A fitted model's guesses for known or invented materials

Q: What does ML-r2SCAN give for the (0001) surface plane of platinum thorium telluride (PtThTe₂) (P3m1, no. 156) (from the bulk band edges)?
A: The IP is 5.23 eV.

Task: estimate the ML-r²SCAN with hybrid band edges result for amorphous Sm0.7Sc0.3O1.5 on 4H-SiC (remark: a learned potential made the glass; this method failed a lab check; 4f levels left out).
Answer: ΔE_c (Sm₀.₇Sc₀.₃O₁.₅ relative to 4H-SiC) -0.05 eV

Q: What does an ML model of a learned potential give for Ta₂O₅–SiO₂–Y₂O₃–TiO₂ glass (34.8 mol% Ta₂O₅, 42 mol% SiO₂, 10.1 mol% Y₂O₃, 13 mol% TiO₂)?
A: The density is 5.19 g/cm3.

Task: estimate the ML-r²SCAN with HSE06 band edges result for V3Pt on InAlAs2(110) (remark: this method failed a lab check).
Answer: n-type Schottky barrier 0.50 eV

Q: What does ML-r2SCAN give for MgScBe3Al4IrO13 (Cmc21)?
A: The ΔE_f is -2.95 eV atom⁻¹.

Task: estimate the ML-HSE06 result for AgBr₁₁CuGaRb₅ (P6₃/mmc, no. 194).
Answer: estimated bandgap 0.68 eV

Q: What does ML-r²SCAN+D3 give for Si₁₃As₂₁Sb₇Te₅₆Se₃ glass (at.%) (remark: a learned potential made the glass)?
A: The estimated electronic gap not counting tail states is 1.15 eV.

Q: What does ML-r²SCAN with hybrid band edges give for amorphous Ca0.9Ge0.1O1.1 on GaN (remark: a learned potential made the glass; this method failed a lab check)?
A: The ΔE_c (Ca₀.₉Ge₀.₁O₁.₁ relative to GaN) is 1.11 eV.

Task: estimate the ML-r²SCAN+rVV10 result for amorphous Co34Ge27Zn27Si12 oxide (remark: a learned potential made the glass).
Answer: density 4.65 g/cm3

Task: estimate the ML-r2SCAN result for Bi₂NScY₃ (Immm, no. 71).
Answer: modulus of rigidity 36.6 GPa

Task: estimate the ML-r2SCAN result for LaMg₃S₆Sb₅Se₆ (Cm, no. 8).
Answer: electron effective mass 0.43 m_0

Task: estimate the ML-r²SCAN+U+rVV10 result for the (101) surface of ScVO4 (I41/a).
Answer: IP 7.25 eV